Surrogate-model predictions

P42/nmc ZrO2(100) on Pnma BaI2(100) / ML-estimated r²SCAN+rVV10 / work of separation 0.4 J/m²
cubic ZrMo2(110) on top of orthorhombic NiGe(101) / ML-estimated r²SCAN+rVV10 / work of separation 4.1 J/m²